Formula & Symmetry & Method & Predicted band gap [eV] \\
\hline
AsMoC & P4/nmm, no. 129 & ML-HSE06 & 0.0 \\
BiYO₂Cl₂ & P4mm, no. 99 & ML-HSE06 & 3.9 \\
Pd₄Fe₁₅TiZr & I4̄3m, no. 217 & ML-HSE06 & 0.0 \\
Mn₂Ta₃ & I4/mmm, no. 139 & ML-HSE06 & 0.0 \\
Sr₆N₃Cl₂Br & P3̄m1, no. 164 & ML-HSE06 & 2.9 \\
Cu₃Ba₂O₆ & Fmmm, no. 69 & ML-HSE06 & 0.4 \\
C₁₂H₈Zn₂O₆ & P1, no. 1 & ML-HSE06 & 4.9 \\
UICl₂ & Cmcm, no. 63 & ML-HSE06 & 2.0 \\